Rough figures, taken from calculations and perturbed at random

wurtzite AlN, Zr_Al-Zr_Al pair | approximate HSE06 | E_bind (Fermi level at the valence band maximum, isolated defects minus complex): -0.28 eV
monoclinic HfO2 (P21/c), Al on Hf's site next to N on O's site | approximate HSE06 | E_bind ((Al_Hf-N_O)^{-2} from Al_Hf^{-1} + N_O^{-1}, isolated defects minus complex): -0.02 eV
β-Ga2O3 (C2/m), Ti on Ga's site next to a vacancy of Ga | approximate HSE06 (remark: v_Ga can rearrange into a lower defect) | E_bind ((Ti_Ga-V_Ga)^{0} from Ti_Ga^{+1} + V_Ga^{-1}, isolated defects minus complex): 0.64 eV